Approximate values from a learned model for known or invented materials

TlPt2Se3 (space group P-3m1), Br on Se's site by ML-DD-RSH-CAM (remark: further charges may be stable) => (+/0) CTL below the CBM 0.34 eV
GaCr2VO6 (space group R3) by ML-r²SCAN+U and HSE06 => largest thickness-shear coupling k² 1.8 %
Ba6IrCr (space group R-3) by ML-r²SCAN => 633 nm reflectance 48.0 %
Cs2AgEuCl6 (space group Fm-3m) by ML-r²SCAN+rVV10 => electron DOS mass m_de 3.4 m_e